Surrogate-model predictions

formula, space group, case, functional, remark, result
tetragonal rutile SnO2, -, Zn-Co pair (Zn_Sn–Co_i), surrogate DFT-HSE06, shallow levels aren't counted, (3+/2+) defect level below the bottom of the conduction band 2.83 eV
alpha-Al2O3, "R-3c, no. 167", Sb-Al pair (Sb_Al–Al_i), ML-DFT-HSE06, -, E_bind for (Sb_Al-Al_i)⁰ from Sb_Al¹⁻ + Al_i¹⁺ (> 0 is attractive) 3.08 eV
GaN, -, In-vacancy pair (InGa–VN), ML-estimated DFT-HSE06, -, E_bind for EF at the VBM (> 0 is attractive) 0.08 eV
zircon-type ZrSiO4, -, Sc-Ti pair (ScSi–TiZr), surrogate DFT-HSE06, -, E_bind for (Sc_Si-Ti_Zr)²⁻ from Sc_Si¹⁻ + Ti_Zr¹⁻ (> 0 is attractive) -0.11 eV